Surrogate-model predictions

At the surrogate HSE06 level, a nearest-neighbor pair of substitutional strontium on the zinc sublattice and sodium on the zinc site in wurtzite ZnO shows a fixed-charge binding energy for Na_Zn(-1) + Sr_Zn(0) + h⁺ → Na_Zn–Sr_Zn(0) of 0.16 eV.